Properties predicted by machine learning for possibly hypothetical materials (not simulated directly).

* GaAs0.625Sb0.375/Al0.625Ga0.375As0.875P0.125 on GaAs(001): ML-HSE06 with spin–orbit coupling (remark: this method failed a lab check) conduction band step from the first layer to the second layer 0.11 eV
* amorphous Y0.5La0.25Si0.25Ox: ML-HSE06 (remark: a learned potential made the glass) estimated gap with tail states 5.32 eV
* GePO4F in No. 62: ML-r2SCAN effective mass of a hole (m*_h) 3.15 m_e
* In0.5Al0.25Ga0.25P/AlAsSb (Sb fraction 0.375) heterostructure grown on GaAs(001): ML-HSE06 with spin–orbit coupling (remark: this method failed a lab check) conduction band step from the first layer to the second layer -0.21 eV
* single-layer zirconium trisulfide/copper(100): ML-r²SCAN+rVV10 unrelaxed work of adhesion 2.07 J/m²
* amorphous Sr0.72N0.2C0.08 (ρ = 2.552 g/cm³): ML-r²SCAN+rVV10 (remark: a learned potential made the glass) Young modulus 38.0 GPa
* SnVAlC(100) slab in No. 123: ML-r2SCAN E_surf 0.91 J/m²
* ordered Hf0.5Ti0.5Au2 in No. 123: ML-r2SCAN shear modulus μ 49 GPa
* amorphous Se0.36As0.23S0.23Si0.14Ge0.04: an ML model of a learned potential density 3.21 g/cc
* RbErS2O8(010) slab in No. 14, from the bulk band edges: ML-HSE06 (remark: 4f levels left out) ionization potential 8.41 eV
* nickel(111) on a lithium oxide (111) substrate: ML-r²SCAN+rVV10 (remark: this method failed a lab check) work of separation (WoS) 0.73 J/m²
* SbPd15Sn4 in P4/mmm, (100) surface: ML-r2SCAN E_surf 1.47 J/m²
* TiTa3Na6 in P6322, Ta and Ti on each other's sites, charge: 0: ML-r2SCAN defect formation energy E_form of a closely spaced antisite pair 0.41 eV
* InFe3F7(100) slab in No. 8: ML-r2SCAN ΔE_F* (r2SCAN) -0.67 eV
* Y4SiTe7IrS2 in No. 2, Al_Si defect: ML-r²SCAN+rVV10 with HSE06 band edges (remark: further charges may be stable) ε(0/-1) − E_v 0.14 eV
* K3GaS3 in P21/c: ML-r²SCAN+rVV10 (remark: without LO-TO splitting) top zone-centre optical mode 377 1/cm
* Hf6SeS2(11-24) slab in No. 191: ML-r2SCAN work function 3.67 eV
* CdF2 in No. 225: ML-PBE0 (remark: without LO-TO splitting) top zone-centre optical mode 320 1/cm
* PdReMgS4 in No. 11, Br_S defect: ML-HSE06 (remark: further charges may be stable) ε(+1/0) − E_v 0.71 eV
* amorphous Mg0.41Te0.32In0.27: ML-r²SCAN with HSE06's shift (remark: a learned potential made the glass; this method failed a lab check) estimated Tauc gap 1.36 eV
* Ca7NbSi2N9 in P21/m: ML-r2SCAN estimated E_g 2.32 eV
* CuCaSi2P3 in No. 148, at 300 K: ML-r2SCAN isotopically pure lattice thermal conductivity 3.18 W/mK
* PdLi4P2S8(010) slab in No. 2: ML-r²SCAN+rVV10 ionization potential 5.95 eV
* NbRh3 on c-BN(001): ML-r²SCAN with HSE06 band edges (remark: this method failed a lab check) n-SBH 3.47 eV
* AlGaN2(000-1)–palladium monotelluride interface: ML-r2SCAN energy per unit interface area 1.88 J/m²
* amorphous Al0.46Te0.41La0.13Ox: ML-r2SCAN (remark: a learned potential made the glass) per-atom formation energy -2.44 eV per atom
* NpLa2K3S6 in No. 12: ML-r2SCAN bulk modulus K 41.1 GPa
* amorphous La63Y37 oxynitride with 45% N: ML-r²SCAN+rVV10 (remark: a learned potential made the glass) density 5.70 g/cc
* BiGaTeO6 in P312, Mg on Ga's site, in the growth that favours it most: ML-r²SCAN with HSE06 band edges (remark: further charges may be stable) energy of defect formation with the Fermi level at the gap centre -0.27 eV
* CuTa5 in No. 65: ML-r2SCAN bulk modulus K 198 GPa
* K2Si5AlAs2 in No. 139: ML-r2SCAN formation energy per atom -0.19 eV per atom
* amorphous Nb50Si37Al13 oxide: ML-r2SCAN (remark: a learned potential made the glass) static dielectric constant 10.0